Rough figures, taken from calculations and perturbed at random.

The table lists the approximate r2SCAN+rVV10 with HSE06 band edges φ$_{Bp}$ for hexagonal Ta$_{2}$AlC(0001) on a tetragonal PtS(101) substrate (remark: this method failed a lab check: a barrier's change between two metals on one substrate) as about 0.25 eV.
The φ$_{Bp}$ for Fm-3m Co(100) on F-43m GaP(100) (remark: this method failed a lab check: a barrier's change between two metals on one substrate), according to approximate r2SCAN+rVV10 with HSE06 band edges, is about 0.96 eV.
Next is a Zr$_{2}$Ni/c-BN(001) Schottky junction (remark: this method failed its lab check), where approximate r2SCAN with HSE06 band edges puts the φ$_{Bp}$ at about 2.5 eV.
At the approximate r2SCAN with hybrid band edges level, the valence-band edge of In$_{2}$AsP above that of Ti$_{0.7}$Sc$_{0.3}$O$_{1.85}$ for amorphous Ti0.7Sc0.3O1.85 on In2AsP (remark: a learned potential made the glass; this method failed its lab check) is about 1.8 eV.
For a LaPt$_{5}$/AlGaN$_{2}$(0001) Schottky junction (remark: this method failed its lab check), the φ$_{Bp}$ at the approximate r2SCAN with HSE06 band edges level of theory is 1.9 eV.
With exchange and correlation described by approximate r2SCAN with HSE06 band edges, the φ$_{Bp}$ for Ag3Sb on 6H-SiC(0001) (remark: this method failed its lab check) is 1.85 eV.
Question: For a ZrNi$_{2}$Si$_{2}$/Ge(111) Schottky junction (remark: this method failed its lab check), what is the φ$_{Bp}$ in approximate r2SCAN with HSE06 band edges? Answer: 0.3 eV.
The table lists the approximate r2SCAN+rVV10 with HSE06 band edges φ$_{Bp}$ for γ′-Cu$_{3}$Al(001) on a tetragonal Ga$_{2}$Te$_{5}$(101) substrate (remark: this method failed a lab check: a barrier's change between two metals on one substrate) as about -0.15 eV.
For the φ$_{Bp}$ for hexagonal HfB$_{2}$(10$\bar{1}$1) on a tetragonal AgLaOS(001) substrate (remark: this method failed a lab check: a barrier's change between two metals on one substrate), the approximate r2SCAN+rVV10 with HSE06 band edges value is 0.8 eV.
[approximate r2SCAN+rVV10 with HSE06 band edges] The φ$_{Bp}$ for orthorhombic PtSi(100) on a SnSe(010) (Cmcm) substrate (remark: this method failed a lab check: a barrier's change between two metals on one substrate) is about 0.00 eV.
